Surrogate-model predictions

Mg(0001) on Nb-terminated NbB2(0001) was studied in ML-r²SCAN+rVV10 (remark: this method has passed no lab check, and failed one on pairs that react), where its work of separation equals 3 J m⁻².

orthorhombic ZrTe5(010) on top of hexagonal Sc5Ge3(0001) was studied in ML-r²SCAN+rVV10, where its work of separation equals 1.7 J m⁻².

Ir(001) on MoB(112) was studied in ML-r²SCAN+rVV10 (remark: this method has passed no lab check, and failed one on pairs that react), where its work of separation equals 5.3 J m⁻².

Within ML-r²SCAN+rVV10, cubic Sc3InN(100) on top of cubic MgRh2O4(100) (remark: this method failed a lab check: work of separation) is found to have a work of separation of 6.1 J m⁻².

Within ML-r²SCAN+rVV10, cubic SrHg(110) on top of rhombohedral Ti5Al2C3(0001) is found to have a work of separation of 2.1 J m⁻².

Within ML-r²SCAN+rVV10, cubic TbHg(110) on top of orthorhombic Rb2ZnCl4(010) (remark: this method failed a lab check: work of separation) is found to have a work of separation of 0.7 J m⁻².

Within ML-r²SCAN+rVV10, P63/mcm Zr5Ge3(10-10) on I4/mmm OsAl2(001) (remark: this method failed a lab check: work of separation) is found to have a work of separation of 3.5 J m⁻².

Within ML-r²SCAN+rVV10, P63/mmc Ti2AlC(0001) on P63/m LaBr3(10-10) (remark: this method failed a lab check: work of separation) is found to have a work of separation of 1.1 J m⁻².

Nb(110) on Ta-terminated ε-TaN-structured TaN(0001) was studied in ML-r²SCAN+rVV10 (remark: this method has passed no lab check, and failed one on pairs that react), where its work of separation equals 5.4 J m⁻².

Fm-3m Pb(111) on Cmc21 WP2(010) was studied in ML-r²SCAN+rVV10, where its work of separation equals 1.1 J m⁻².

rhombohedral RbTmS2(10-14) on top of antifluorite K2Te(110) was studied in ML-r²SCAN+rVV10, where its work of separation equals 0.4 J m⁻².

tetragonal NbP(101) on top of orthorhombic CaSO4(100) was studied in ML-r²SCAN+rVV10 (remark: this method failed a lab check: work of separation), where its work of separation equals 0.9 J m⁻².

Within ML-r²SCAN+rVV10, orthorhombic Y4C5(100) on top of cubic SrF2(111) (remark: this method failed a lab check: work of separation) is found to have a work of separation of 0.6 J m⁻².

tetragonal HfH2(112) on top of monoclinic Pt5Se4(001) was studied in ML-r²SCAN+rVV10, where its work of separation equals 2.6 J m⁻².

tetragonal Ni2B(101) on top of rock-salt NaI(100) was studied in ML-r²SCAN+rVV10 (remark: this method failed a lab check: work of separation), where its work of separation equals 0.7 J m⁻².

P63/mmc Er(10-10) on R-3m B6O(01-12) was studied in ML-r²SCAN+rVV10 (remark: this method failed a lab check: work of separation), where its work of separation equals 4 J m⁻².